Rough figures, taken from calculations and perturbed at random

compound  symmetry  case  functional  remark  result
cubic Sc2O3  Ia-3  complex of Mg on the Sc site and a missing Sc atom  approximate HSE06  Mg_Sc–v_Sc(-4) may not be converged  thermodynamic charge transition level (-1/-4) from the valence band 1.97 eV
4H-SiC  -  Ge_Si substitution paired with an O atom at an interstitial site  approximate HSE06  -  (0/-2) level measured from the valence band maximum 1.86 eV
zinc-blende GaP  -  nearest-neighbour pair of the H interstitial and Mg on the Ga sublattice  approximate HSE06  -  transition level above valence band (0/-2) 1.73 eV
HfZrO4  Pc  first-neighbour pair formed by a vacancy on the Hf sublattice and Ta occupying one Hf site, an ordered alloy  approximate HSE06  the host may rearrange around Ta_Hf–v_Hf(+1); the host may rearrange around Ta_Hf–v_Hf(0)  thermodynamic charge transition level (+1/0) from the valence band 1.1 eV
α-quartz SiO2  -  Al on Si's site next to C on O's site  approximate HSE06  Al_Si–C_O(-1) is lower with its parts further apart; Al_Si–C_O(-3) has rearranged away from the named sites; Al_Si–C_O(-3) may not be converged  -1/-3 level relative to the VBM 6.19 eV
β-Si3N4  -  Mg at a site normally held by Si and C occupying one N site on neighbouring sites  approximate HSE06  C_N–Mg_Si can rearrange into a lower defect  transition level above valence band (-1/-2) 2.83 eV
wurtzite ZnO  -  Ag on Zn's site next to Ga on Zn's site  approximate HSE06  -  ε(+1/0) referenced to the valence band edge 0.57 eV
HfO2  Pca21  substitutional Ta on the Hf sublattice  approximate HSE06  some electrons of Ta_Hf(-3) may be the host's own  ε(-1/-3) referenced to the valence band edge 4.79 eV
bulk hexagonal BN  -  first-neighbour pair formed by Be occupying one B site and the B monovacancy  approximate HSE06  Be_B–v_B(0) can rearrange into a lower defect; Be_B–v_B(0) has rearranged away from the named sites; Be_B–v_B can rearrange into a lower defect  0/-1 level, VBM-referenced 1.52 eV
zinc-blende BAs  -  As replacing a B atom  approximate HSE06  -  +2/+1 level relative to the VBM 0.99 eV
ZrSiO4  I41/amd  first-neighbour pair formed by the N_O substitutional defect and La at a site normally held by Zr  approximate HSE06  -  0/-1 thermodynamic level (from VBM) 2.15 eV
wurtzite AlN  P63mc  nearest-neighbor pair of a vacancy on the N site and a B atom occupying an Al site  approximate HSE06  B_Al–v_N can rearrange into a lower defect  transition level for +2/+1 relative to the VBM 1.35 eV
anatase TiO2  I41/amd  first-neighbour pair formed by Mg substituting for Ti and one Mg atom in place of a host Ti atom  approximate HSE06  the host may rearrange around Mg_Ti–Mg_Ti(0); the host may rearrange around Mg_Ti–Mg_Ti(-1)  0/-1 level relative to the VBM 1.2 eV
hexagonal La2O3  P-3m1  Hf atom occupying a La site paired with Sr at a La site  approximate HSE06  -  energy of the 0/-1 transition above the valence band top 4.88 eV
hafnon (HfSiO4)  -  P in place of one Si atom next to the Si vacancy  approximate HSE06  P_Si–v_Si(-3) may not be converged; P_Si–v_Si(-5) has rearranged away from the named sites; P_Si–v_Si(-5) may not be converged; P_Si–v_Si can rearrange into a lower defect  -3/-5 ionization level above the VBM 6.76 eV
C  Fd-3m  As at a C site  approximate HSE06  -  transition level for +1/0 relative to the VBM 4.89 eV